{"compound": "Al12Zn7B2MoW4", "space_group": "Fm-3m", "method": "ML-r²SCAN", "formation energy per atom [eV atom⁻¹]": -0.11}
{"compound": "glassy (Al2O3)0.271(Y2O3)0.233(SiO2)0.45(Ta2O5)0.047", "method": "ML-r²SCAN", "remark": "a learned potential made the glass", "estimated E_gap (incl. tail states) [eV]": 4.37}
{"compound": "Cd0.5Mg0.5Te/Hg0.1875Zn0.8125Te interface, coherently strained to (001)-oriented ZnTe", "method": "ML-HSE06 + SOC", "remark": "this method failed a lab check", "conduction band offset ΔEc (positive if lower in the first layer) [eV]": -0.21}
{"compound": "hexagonal YSi2(10-10)/orthorhombic LaFeO3(110)", "method": "ML-r2SCAN+rVV10 with HSE06 band edges", "remark": "this method failed a lab check", "Schottky barrier Φn [eV]": 1.14}